README: all listed values are machine-learned estimates of what the stated method would give and should not be cited as calculations or measurements. Some random noise has been added.

The binding energy that ML-HSE06 assigns to an interstitial Sc atom and Hf on the Si sublattice on neighbouring sites in 4H-SiC (remark: all defects neutral) is 0.28 eV.
Estimated defect-pair binding energy (all species neutral, positive for attraction) for Se on the As sublattice in the first coordination shell of Si occupying one As site in InGaAs2 (ML-HSE06): about 1.0 eV.
For reference, the ML-HSE06 binding energy (drop in energy from two distant neutral defects to one neutral pair) for Ge on the Ti sublattice immediately neighbouring the C interstitial in anatase TiO2 is 0.6 eV.
For the binding energy (cost of moving the two defects far apart, all species neutral) of a complex of an extra Cu atom between lattice sites and the Te-on-O substitution at nearest-neighbour separation in Cu2O (Pn-3m), ML-HSE06 yields 0.71 eV.
Entry for Zn occupying one Ca site in the first coordination shell of a single Ca vacancy in CaF2: ML-HSE06 neutral-pair binding energy (positive when the pair is more stable than its separate neutral parts) = 0.6 eV.
The neutral-pair binding energy for an extra Al atom between lattice sites next to the O monovacancy in Y2O3, according to ML-HSE06, is about 1.7 eV.
For reference, the ML-HSE06 neutral binding energy (referenced to the two isolated neutral defects, positive if pairing is favoured) for the C-on-F substitution next to P at a site normally held by F in CaF2 is about 4.9 eV.
